Machine-learning estimates, not calculations

Interstitial Pd diffusion in wurtzite aluminum nitride (doubly positive) was studied in ML-estimated HSE06, where its migration barrier equals 1.58 eV.
Within ML-predicted HSE06, the complex formed by La-site Ga and La-site Sr (Ga<sub>La</sub>–Sr<sub>La</sub>) in hexagonal lanthanum(III) oxide (space group P-3m1) (remark: shallow levels aren't counted) is found to have a charge-state transition level (0/1-) referenced to the VBM of 0.74 eV.